formula  functional  remark  estimated Tauc gap [eV]
a-W₀.₈₈Ta₀.₀₇Zr₀.₀₅O₂.₁₅₆N₀.₅₀₆  ML-r²SCAN with HSE06's shift  a learned potential made the glass; this method failed a lab check  3.44
amorphous Al43Co33Zr24 oxide  ML-r²SCAN with HSE06's shift  a learned potential made the glass; this method failed a lab check  4.34
amorphous 63.6Al₂O₃·23.4Y₂O₃·13.1WO₃  ML-r²SCAN with HSE06's shift  a learned potential made the glass; this method failed a lab check  4.64
a-As₃₁Sb₇Se₆₂  ML-r²SCAN with HSE06's shift  a learned potential made the glass; this method failed a lab check  1.51
amorphous 54.1GeO₂·21.6ZrO₂·16.2WO₃·8.1In₂O₃  ML-r²SCAN with HSE06's shift  a learned potential made the glass; this method failed a lab check  4.43
amorphous Zr63Sr25Si12 oxynitride with 11% N  ML-r²SCAN with HSE06's shift  a learned potential made the glass; this method failed a lab check  4.19
amorphous 68La₂O₃·32Al₂O₃  ML-r²SCAN with HSE06's shift  a learned potential made the glass; this method failed a lab check  5.31
amorphous W oxynitride with 93% N  ML-r²SCAN with HSE06's shift  a learned potential made the glass; this method failed a lab check  2.73
amorphous Ba51Sn19In19W11 oxide  ML-r²SCAN with HSE06's shift  a learned potential made the glass; this method failed a lab check  3.88
amorphous 45TeO₂·30TiO₂·13ZrO₂·12SiO₂  ML-r²SCAN with HSE06's shift  a learned potential made the glass; this method failed a lab check  3.77
amorphous 67.5Ta₂O₅·24.6TiO₂·7.9Sc₂O₃  ML-r²SCAN with HSE06's shift  a learned potential made the glass; this method failed a lab check  4.49
a-Sn₂₅Al₄Se₇₁  ML-r²SCAN with HSE06's shift  a learned potential made the glass; this method failed a lab check  1.12
amorphous 47.1La₂O₃·52.9WO₃  ML-r²SCAN with HSE06's shift  a learned potential made the glass; this method failed a lab check  4.46
a-Si₀.₆₁Al₀.₃₉O₀.₃N₁.₀₀₄  ML-r²SCAN with HSE06's shift  a learned potential made the glass; this method failed a lab check  4.70
amorphous Ge13Sn12Se33Te42  ML-r²SCAN with HSE06's shift  a learned potential made the glass; this method failed a lab check  0.71
a-Zn₄₈Si₃₅Te₁₇  ML-r²SCAN with HSE06's shift  a learned potential made the glass; this method failed a lab check  1.20